Machine-learning estimates, not calculations

Q: What does surrogate r²SCAN+rVV10 give for LaOBr (001) covered by PtP2 (100)?
A: The interface separation energy is 0.58 J/m2.

Q: What does surrogate r²SCAN+rVV10 give for Pd (100) covered by PrB6 (111)?
A: The interface separation energy is 3.09 J/m2.